Ti (0001) deposited on HfGeO$_{4}$ (112) (scheelite type) by ML-r2SCAN+rVV10 with HSE06 band edges => electron barrier 1.88 eV
Fe (110) deposited on TeO$_{2}$ (101) (paratellurite type) by ML-r2SCAN+rVV10 with HSE06 band edges => electron barrier 1.82 eV